## AgNb (Pnma)
ML-r2SCAN meta-GGA results
Drude plasma energy ħΩ_p: 4.6 eV

## SnHgAg2SeS3 (Cm)
ML-r2SCAN+rVV10 results
average lattice thermal conductivity κ_L at room temperature without isotope scattering (Boltzmann transport equation, r2SCAN): 0.4 W/mK

## MgAu on β-Ga2O3(-201)
ML-r2SCAN with HSE06 band edges results
remark: this method failed a lab check
E_c − E_F at the interface: -0.1 eV

## RuTi2Zr3O3 (P1), (01-1) surface plane
ML-r2SCAN meta-GGA results
work function: 3.3 eV

## HfNiSn (F-43m), In on Sn's site, in the growth that favours it most
ML-r2SCAN with HSE06 band edges results
remark: further charges may be stable
formation energy with the Fermi level at midgap: 0.2 eV

## Zn2CaN2 (I4/mcm), N interstitial
ML-DD-RSH-CAM results
remark: further charges may be stable
transition level ε(+1/0) measured from the VBM: 1.1 eV

## ZnPt7Ba2P3 (I-4m2), (118) surface plane
ML-r2SCAN meta-GGA results
γ_surf: 1.0 J/m2

## CaCs2GeO4 (P21/c)
ML-r2SCAN meta-GGA results
shear modulus: 18 GPa

## W2CuLuO8 (P21/c)
ML-r2SCAN meta-GGA results
effective mass of holes: 4 mₑ

## SrCaSi(001) (Pnma) grown on CuInSe2(110) (I-42d)
ML-r2SCAN+rVV10 results
remark: this method failed a lab check
work per unit area to separate the interface into two free surfaces: 1.4 J/m2

## Si3SnO7 (I41/amd), neutral vacant O site, O-rich growth conditions
ML-r2SCAN meta-GGA results
E_f: 5.4 eV

## Al16O23 (P1)
ML-r2SCAN meta-GGA results
shear modulus: 126 GPa

## BaGdAu2Ge2 (P63/mmc), (10-10) surface
ML-r2SCAN meta-GGA results
work function: 3.4 eV

## VRh3(100) (Pm-3m) grown on Zr3GeO8(101) (I-42m)
ML-r2SCAN+rVV10 results
remark: this method failed a lab check
work per unit area to separate the interface into two free surfaces: 2.5 J/m2

## interface of Hg0.5Cd0.5S with Al0.625Ga0.375As0.5625Sb0.4375, coherently strained to (001)-oriented Al0.5Ga0.5As0.25Sb0.75
ML-HSE06+SOC results
remark: this method failed a lab check
VBO (Hg0.5Cd0.5S − Al0.625Ga0.375As0.5625Sb0.4375): -1.0 eV

## (La2O3)0.705(TiO2)0.214(Nb2O5)0.08 glass
ML-r2SCAN+rVV10 results
remark: a learned potential made the glass
tensile modulus: 83 GPa